Surrogate-model predictions

crystal & functional & remark & work of separation [J/m²] \\
\hline
RhSi(111) (P2$_1$3) deposited on Be(0001) (P6$_3$/mmc) & ML-estimated r2SCAN+rVV10 & - & 3.74 \\
Zr$_9$S$_2$(001) (I4$_1$/amd) deposited on V$_3$Sn(100) (Pm$\bar{3}$n) & ML-estimated r2SCAN+rVV10 & - & 3.86 \\
IrSi(011) (Pnma) deposited on YbSi$_2$(10$\bar{1}$1) (P6/mmm) & ML-estimated r2SCAN+rVV10 & - & 2.23 \\
KAlF$_4$(001) (P4/mbm) deposited on InSe(0001) (P6$_3$/mmc) & ML-estimated r2SCAN+rVV10 & - & 0.12 \\
TiRu(111) (Pm$\bar{3}$m) deposited on Na$_2$Se(111) (Fm$\bar{3}$m) & ML-estimated r2SCAN+rVV10 & this method failed a lab check: work of separation & 0.93 \\
Pm-3m ScAl3(110) on F-43m InSb(110) & ML-estimated r2SCAN+rVV10 & this method failed a lab check: work of separation & 1.36 \\
P6/mmm YB2(10-11) on R-3m RbTbSe2(10-14) & ML-estimated r2SCAN+rVV10 & this method failed a lab check: work of separation & 1.08 \\
Ho(10$\bar{1}$1) (P6$_3$/mmc) deposited on CoSn$_2$(100) (I4/mcm) & ML-estimated r2SCAN+rVV10 & - & 2.81 \\
Pmmn Ag3Sn(001) on Fm-3m HoTe(100) & ML-estimated r2SCAN+rVV10 & - & 1.17 \\
Im-3m Fe(100) on P-3m1 SrMg2As2(10-11) & ML-estimated r2SCAN+rVV10 & this method failed a lab check: work of separation & 1.25 \\
Fm-3m SrTe(100) on P63mc ZnO(10-10) & ML-estimated r2SCAN+rVV10 & - & 0.88 \\
Sm$_2$O$_2$S(01$\bar{1}$1) (P$\bar{3}$m1) deposited on BiFeO$_3$(11$\bar{2}$0) (R3c) & ML-estimated r2SCAN+rVV10 & - & 1.44 \\